Read every value below as a machine-learned estimate of what the stated method would give, not as a calculation or measurement. Some random noise has been added.

The ML-predicted hybrid DFT (HSE06) number for the binding energy for neutral pair from neutral constituents (isolated defects minus complex) of a complex of a Cr-for-Ga substitution and a Be-for-Ga substitution in wurtzite gallium mononitride is 1.52 eV.
With the ML-predicted hybrid DFT (HSE06) functional, the complex binding energy (neutral defects, positive means attraction) for a Cd substitutional on Zn next to a native Zn interstitial in InGaZnO4 (P2/m, ordered alloy) works out to about 0.6 eV.
The table lists the ML-predicted hybrid DFT (HSE06) E_bind for neutral pair from neutral constituents (isolated defects minus complex) for the Li_i-H_O complex in sinoite (Si2N2O) as about 2.94 eV.
The ML-predicted hybrid DFT (HSE06) neutral-pair binding energy for a single vanadium atom replacing Mo paired with a single boron adatom at nearest-neighbour distance in MoSe2 monolayer is 1.7 eV.
ML-predicted hybrid DFT (HSE06) | the nearest-neighbour configuration of an adsorbed tungsten atom and the Se monovacancy in WSe2 monolayer (remark: all defects neutral) | pairwise binding energy | about 2.06 eV
According to ML-predicted hybrid DFT (HSE06), the association energy (isolated defects minus complex) for neutral defects for interstitial Mn next to interstitial Ti in theta-Al2O3 (C2/m) equals about 2.6 eV.
In the case of Zn_i–Fe_i in ZrSiO4 (I41/amd, tetragonal), the association energy (neutral defects, positive means attraction) from ML-predicted hybrid DFT (HSE06) is -0.5 eV.
What does ML-predicted hybrid DFT (HSE06) give for the binding energy (positive if they attract) (between neutral defects) of lithium at the zinc position next to lanthanum at the zinc position in IGZO (InGaZnO4) (P2/m, ordered alloy structure)? 2.81 eV.
Using ML-predicted hybrid DFT (HSE06), we find that the binding energy (positive if they attract) (between neutral defects) for the Sc-vacancy pair (Sc_Ti–V_Sr) in tetragonal STO is -0.4 eV.
Result for Ge on Zn's site next to interstitial Zn in zinc-blende ZnS (F-43m), ML-predicted hybrid DFT (HSE06) level, binding energy E<sub>b</sub> (neutral pair from neutral constituents, positive means attraction): about 1.2 eV.
For the binding energy (positive if they attract) (between neutral defects) for Cl substituting for O paired with Hf substituting for Ga (Cl_O–Hf_Ga) in beta-Ga2O3 (C2/m, #12), the ML-predicted hybrid DFT (HSE06) value is about 0.08 eV.
The ML-predicted hybrid DFT (HSE06) binding energy for MoS2 monolayer containing the sodium adatom and the Mo monovacancy as nearest neighbours (remark: all defects neutral) is 2.46 eV.
The ML-predicted hybrid DFT (HSE06) number for the E_bind for neutral defects (> 0 is attractive) of a N_{O}-Zrᵢ pair in α-quartz GeO₂ (P3₁21) is 3.82 eV.
The value we adopt for the ML-predicted hybrid DFT (HSE06) binding energy (positive if they attract) (between neutral defects) of Be_Ti–C_O in rutile titanium(IV) oxide (P42/mnm, #136) is 3.59 eV.
